Estimates, from a fitted model

Columns: ML-estimated formation enthalpy [eV/atom]; ML-estimated Young modulus [gigapascals]; ML-estimated θ_D [K]; ML-estimated point of fusion [K]; ML-estimated isotropic shear modulus [GPa]
HGe2, 0.09, 49.9, 270, 570, 20.5
WCu4Sr2Se8, -0.8, 44.9, 190, 1100, 17.3
monoclinic PB3O6 (C2), -2.4, 58, 420, 580, 23.4
monoclinic MoSr3O6 (P21/c), -2.9, 138, 410, 2300, 53
Ce0.95La0.05Sb, -1.3, 79, 210, 2000, 31.6
AsSrF7 (P-1), -2.9, 48.1, 290, 690, 18.7
Na4Cl2O3, -1.4, 36.4, 320, 710, 14.4
Mn0.284Co0.0149Fe2.666S4, -0.58, 86, 370, 1300, 34.0
VLa3O5, -3.4, 137, 360, 2300, 52
InLiBr4, -1.3, 18.5, 150, 610, 7.2
RhC5, 0.23, 248, 660, 1700, 102
NiMo9, 0.01, 296, 420, 2200, 107
Sn2Ni, -0.24, 99, 240, 1000, 36.6
AlGdS4, -1.6, 71, 300, 1400, 28.8
Cl2Xe, -0.16, 11.4, 120, 300, 4.43
TbRbS4, -1.5, 56, 260, 1300, 22.5
In2CaCu2, -0.28, 63, 230, 990, 23.3
Sc7H9O15, -2.7, 130, 600, 1500, 50
K2RuCl6, -1.5, 19.5, 180, 700, 7.5
SrBr2O6, -0.8, 41.7, 260, 780, 16.2
Ge2O5, -1.6, 125, 480, 1200, 50.0
LuAg5, -0.18, 92, 220, 1200, 32.3
KB15, -0.12, 335, 1100, 2200, 142
Ho2Er3Sb5, -1.2, 97, 230, 2300, 39.9
AlK12Br3N6O21, -1.4, 25.0, 250, 780, 9.9
Tm4EuSi3O13, -3.7, 174, 430, 2200, 66
As5Er2, -0.9, 104, 260, 1400, 41.7
Ba10P6O25, -3.3, 94, 360, 1900, 37.1
Zn5Er15Zr6, -0.21, 75, 200, 1300, 28.9
TbRb3I6, -1.7, 13.2, 110, 930, 5.2
TmLi3, 0.04, 16.5, 200, 590, 7.0
TiP2, -0.9, 238, 640, 1600, 99